MnOHCl in No. 62
functional: ML-r2SCAN+U+rVV10
highest LO phonon frequency at Γ: 3778 cm^-1

PtCs2Cl6 in No. 45
functional: ML-r2SCAN+rVV10
highest LO phonon frequency at Γ: 350 cm^-1

In2CaBa2As4 in No. 12
functional: ML-r2SCAN+rVV10
highest LO phonon frequency at Γ: 248 cm^-1

Mg7SrB6H8O12F2 in No. 14
functional: ML-DFT-r2SCAN
highest LO phonon frequency at Γ: 2538 cm^-1

ZrZn2GeO6 in No. 146
functional: ML-r2SCAN+U
highest LO phonon frequency at Γ: 763 cm^-1

LiSbO3 in No. 161
functional: ML-DFT-r2SCAN
highest LO phonon frequency at Γ: 811 cm^-1

Zn2CsRbSb2 in No. 164
functional: ML-r2SCAN+rVV10
highest LO phonon frequency at Γ: 217 cm^-1

In2SnNiO6 in No. 87
functional: ML-r2SCAN+U
highest LO phonon frequency at Γ: 673 cm^-1

Fe4CuHo2O10 in No. 14
functional: ML-DFT-r2SCAN
highest LO phonon frequency at Γ: 712 cm^-1

Sb4CaCl6 in No. 186
functional: ML-DFT-r2SCAN
highest LO phonon frequency at Γ: 270 cm^-1

Sn3MnS4 in P2/c
functional: ML-DFT-r2SCAN
highest LO phonon frequency at Γ: 275 cm^-1

Cu3CSe2N2 in No. 31
functional: ML-DFT-r2SCAN
highest LO phonon frequency at Γ: 1920 cm^-1